triclinic Sn2Tl2TeSeF2 in P-1; ML-r2SCAN; m_h 0.4 m₀
melt-quenched amorphous lead boron oxynitride (B/(Pb+B) = 0.34, N/(N+O) = 0.2); ML-r²SCAN with HSE06's shift (remark: a learned potential made the glass; this method failed a lab check); estimated Tauc optical gap 3.0 eV
orthorhombic RhYO3 in Pnma; ML-r²SCAN+rVV10; bulk modulus B 214 GPa
CrO3 in Pnma, temperature: 300; ML-r²SCAN+rVV10; r2SCAN-BTE orientationally averaged lattice thermal conductivity at 300 K in the isotopically pure limit 4 W m-1 K-1
Rb3LuV2O8 in P-3m1; ML-r2SCAN; m_e* 1.8 m₀
GaAlS3 in Cc, (010) surface, from the bulk band edges; ML-HSE06; E_vac − E_VBM 6.8 eV
cubic Li7PS6 in P213, V_S center, at the defect's most favorable μ limit; ML-r²SCAN with HSE06 band edges (remark: further charges may be stable); midgap formation energy 1.3 eV
triclinic CsC2Cl7As6 in P-1; ML-r2SCAN; ε(0) 5.9
cubic LiCsS in P213; ML-r²SCAN+rVV10; bulk modulus B 24 GPa
I-42d ZnGeP2(110) on Fm-3m PbS(110); ML-r²SCAN+rVV10 with HSE06 band edges; valence band discontinuity ΔE_v (positive if higher in the film) 0.0 eV
Sr6Cd2Sb2Te5 in R-3m, neutral Te vacancy, Te-rich; ML-r²SCAN+rVV10; E_f 4.5 eV
Pt(001) in contact with RuO2(110); ML-r²SCAN+rVV10 (remark: this method failed a lab check); ideal work of separation 2.1 J/m2
tetragonal ScAsO4 in I41/amd, Mg_Sc center; ML-r²SCAN with HSE06 band edges (remark: further charges may be stable); acceptor level (0/-) above E_v 1.2 eV
takedaite (Ca3B2O6), Cl_O center, at the defect's most favorable μ limit; ML-r²SCAN with HSE06 band edges (remark: further charges may be stable); midgap formation energy 2.4 eV
cubic Y27PN26 in Fm-3m; ML-HSE06 with spin-orbit coupling where it matters, averaged at 300 K, over all directions; HSE06 mean hole effective mass m_h* 0.5 m₀
orthorhombic SnRu5Sc6 in Immm; ML-r2SCAN; shear modulus 61 GPa
tetragonal MoAg2O5 in I41/a; ML-r²SCAN+U; ΔH_f -1.1 eV/atom
Ba4Zr3Ti5S20 in P21; ML-r²SCAN+rVV10; ε(0) 34
La4Al3In15Ga15Pd in P31m; ML-r2SCAN; ħω_p 3.6 eV
P2S3 in P21/c, (010) surface; an ML model of the study of adsorption in HSE06+D4 (starting from r²SCAN+rVV10's structures); HSE06-D4 adsorption energy of CO -0.2 eV
rhombohedral MoSr3O6 in R-3; ML-r2SCAN; estimated bandgap 2.9 eV
WRh3 contact to α-Ga2O3(0001); ML-r²SCAN with HSE06 band edges (remark: this method failed a lab check); electron injection barrier 1.3 eV
In0.4375Ga0.5625As/Hg0.0625Mg0.9375S0.5625Te0.4375 on InP(001); ML-HSE06+SOC (remark: this method failed a lab check); valence band discontinuity ΔE_v (positive if higher in the first layer) 0.8 eV
Ti2AlC contact to F-terminated diamond(111); ML-r²SCAN with HSE06 band edges (remark: this method failed a lab check); electron injection barrier 1.1 eV
A15 Cr3Si(110); ML-PBEsol; surface energy 3.2 J/m2
triclinic LiAc2O6As in P-1, temperature: 300; ML-r2SCAN; r2SCAN-BTE orientationally averaged lattice thermal conductivity at 300 K in the isotopically pure limit 4 W m-1 K-1
LuB2 contact to 6H-SiC(0001); ML-r²SCAN with HSE06 band edges (remark: this method failed a lab check); electron injection barrier 1.0 eV
orthorhombic Cs20Pd9N2S4 in Cmc21; ML-HSE06; estimated bandgap 0.5 eV
Au3Cu contact to 3C-SiC(110); ML-r²SCAN with HSE06 band edges (remark: this method failed a lab check); electron injection barrier 0.5 eV
rhombohedral Cu6Fe8AmPoO24 in R3m; ML-r2SCAN; estimated bandgap 0.0 eV
junction between GaAs0.625Sb0.375 and Al0.0625Ga0.9375As0.5Sb0.5 on a (001) InAs0.3125P0.6875 substrate; ML-HSE06+SOC (remark: this method failed a lab check); valence band discontinuity ΔE_v (positive if higher in the first layer) 0.0 eV
Fm-3m Al(100) on P3121 GeO2(10-11); ML-r²SCAN+rVV10 with HSE06 band edges (remark: this method failed a lab check); electron injection barrier 0.3 eV